Estimated by a model fitted to DFT

According to surrogate r²SCAN+rVV10, W$_{2}$B(101) (I4/mcm) on HfSiO$_{4}$(101) (I4$_{1}$/amd) (remark: this method failed a lab check: work of separation) has a separation work of 2 J m-2.
At the surrogate r²SCAN+rVV10 level, F-43m TiCoSb(110) on I-42d CdGeAs2(101) shows a separation work of 1.6 J m-2.
At the surrogate r²SCAN+rVV10 level, GaN(0001)A (P6$_{3}$mc) on PbTe(100) (Fm$\bar{3}$m) shows a separation work of 1 J m-2.
At the surrogate r²SCAN+rVV10 level, W(100) (Im$\bar{3}$m) on BiSe$_{2}$(100) (C2/m) (remark: this method failed a lab check: work of separation) shows a separation work of 3.4 J m-2.
At the surrogate r²SCAN+rVV10 level, TaRu(101) (P4/mmm) on CoSi$_{2}$(111) (Fm$\bar{3}$m) shows a separation work of 4.2 J m-2.
At the surrogate r²SCAN+rVV10 level, Sn(101) (I4$_{1}$/amd) on Pt$_{2}$Si(100) (I4/mmm) shows a separation work of 2.1 J m-2.
According to surrogate r²SCAN+rVV10, Fm-3m Co(111) on P63/mmc WB2(0001) has a separation work of 5.4 J m-2.
According to surrogate r²SCAN+rVV10, Pd$_{7}$Se$_{4}$(010) (P2$_{1}$2$_{1}$2) on SrO(100) (Fm$\bar{3}$m) (remark: this method failed a lab check: work of separation) has a separation work of 1 J m-2.
At the surrogate r²SCAN+rVV10 level, MgSe(100) (Fm$\bar{3}$m) on SnF$_{3}$(100) (Fm$\bar{3}$m) shows a separation work of 0.5 J m-2.
At the surrogate r²SCAN+rVV10 level, SiC(100) (F$\bar{4}$3m) on ScNiBi(100) (F$\bar{4}$3m) shows a separation work of 3.6 J m-2.
At the surrogate r²SCAN+rVV10 level, rock salt-structured VN(001) with a NiAl(110) overlayer (remark: this method has passed no lab check, and failed one on pairs that react) shows an ideal work of separation (W$_{sep}$) of 1.6 J m-2.
At the surrogate r²SCAN+rVV10 level, CuAu(101) on MoSi2(101) (molybdenum disilicide structure) (remark: this method has passed no lab check, and failed one on pairs that react) shows an ideal work of separation (W$_{sep}$) of 2.9 J m-2.